Output of a DFT surrogate for known or invented materials:

[ML-r²SCAN+rVV10] Rb4CdNi3Br8F4 in P-1: hole density-of-states effective mass = 4 mₑ
[ML-r2SCAN meta-GGA] ErMgTi2O6 in R3: hole density-of-states effective mass = 14 mₑ
[ML-r2SCAN meta-GGA] BaHfSi2Ag2O8 in Pnma: hole density-of-states effective mass = 8 mₑ
[ML-r²SCAN+U] Sr2CoO2I2 in I4/mmm: hole density-of-states effective mass = 2.8 mₑ